Estimated by a model fitted to DFT

Crystal, Space group, System, Method, Remark, Result
baddeleyite-type HfO2, -, B_Hf-Zr_Hf associate, ML-estimated HSE, shallow levels aren't counted, (+1/+2) charge transition level below the CBM 5.37 eV
cubic InP, No. 216, "vacancy-mediated Cl diffusion on the P sublattice, zinc-blende, charge state -1", surrogate r²SCAN, -, migration barrier 2.28 eV
monoclinic ordered Hf0.5Zr0.5O2, No. 7, "C_O-Mn_Hf associate, modeled as an ordered alloy", ML-HSE, shallow levels aren't counted, (−4/−1) charge transition level above the VBM 3.85 eV
2H-WSe2, -, Mg_W-N_Se associate, ML-estimated HSE, -, pairing energy (positive if bound) for (Mg_W–N_Se)′′′ from Mg_W′′ + N_Se′ -0.44 eV
tetragonal HfSiO4, No. 141, "interstitial I diffusion, zircon-type, charge state +1", ML-estimated r²SCAN, -, migration barrier 0.36 eV
θ-Al2O3, -, Fe_Al-Zn_Al associate, surrogate HSE, -, pairing energy (positive if bound) for (Fe_Al–Zn_Al)′ from Fe_Al^{×} + Zn_Al′ 0.09 eV
rhombohedral LaAlO3, -, Ca_Al-Nb_La associate, surrogate HSE, -, pairing energy (positive if bound) for (Ca_Al–Nb_La)^{•••} from Ca_Al^{•} + Nb_La^{••} 0.41 eV
zincblende SiC, -, Al_Si-Bi_Si associate, estimated HSE, -, pairing energy (positive if bound) for Fermi energy at mid-gap 0.45 eV
wurtzite GaN, -, Ge_Ga-Mn_Ga associate, ML-HSE, -, pairing energy (positive if bound) for neutral pair from neutral constituents 2.12 eV
CdTe, F-43m, "W migration by the interstitial mechanism, zinc-blende, charge 0", estimated r²SCAN, -, migration barrier 0.97 eV
Cu2O, Pn-3m, "Co migration by the interstitial mechanism, cuprite, charge +1", surrogate r²SCAN, -, migration barrier 0.64 eV
anatase (TiO2), -, F_O-Mg_Ti associate, estimated HSE, -, pairing energy (positive if bound) for neutral pair from neutral constituents 2.68 eV
diamond cubic Si, Fd-3m, Bi on Si's site next to interstitial Co, surrogate HSE, -, pairing energy (positive if bound) for (Bi_Si–Co_i)^{•} from Bi_Si^{•} + Co_i^{×} -0.03 eV
hexagonal La2O3, -, Co_i-Ni_i associate, estimated HSE, -, pairing energy (positive if bound) for (Co_i–Ni_i)′′′ from Co_i′ + Ni_i′′ 0.37 eV
C-type Y2O3, -, Sc_Y-O_i associate, surrogate HSE, -, pairing energy (positive if bound) for neutral pair from neutral constituents 0.21 eV
2H-WS2, -, Be_W-V_W associate, estimated HSE, shallow levels aren't counted, (−1/0) charge transition level above the VBM 0.41 eV
rutile GeO2, P42/mnm, B on Ge's site next to Fe on Ge's site, surrogate HSE, -, pairing energy (positive if bound) for (B_Ge–Fe_Ge)^{×} from B_Ge′ + Fe_Ge^{•} 0.82 eV
zincblende GaSb, -, C_Sb-Y_Ga associate, ML-predicted HSE, -, pairing energy (positive if bound) for (C_Sb–Y_Ga)′ from C_Sb′ + Y_Ga^{×} 0.46 eV
3C-GaP, -, Li_Ga-O_i associate, ML-predicted HSE, shallow levels aren't counted, (−2/−1) charge transition level below the CBM 1.44 eV
β-Ga2O3, -, N_O-Sc_Ga associate, ML-HSE, -, pairing energy (positive if bound) for (N_O–Sc_Ga)^{•} from N_O^{•} + Sc_Ga^{×} -0.24 eV
wurtzite AlN, P63mc, Mn on Al's site next to Ti on Al's site, ML-predicted HSE, shallow levels aren't counted, (−1/0) charge transition level above the VBM 4.03 eV
monoclinic InGaZnO4, No. 10, "Li_In-H_i associate, modeled as an ordered alloy", ML-HSE, -, pairing energy (positive if bound) for (Li_In–H_i)^{×} from Li_In′ + H_i^{•} 1.17 eV
cubic BN, No. 216, V_N-Na_i associate, ML-predicted HSE, shallow levels aren't counted, (−1/0) charge transition level above the VBM 5.27 eV
zinc-blende SiGe, F-43m, "O on Si's site next to interstitial Fe, an ordered alloy", ML-estimated HSE, -, pairing energy (positive if bound) for neutral pair from neutral constituents 0.98 eV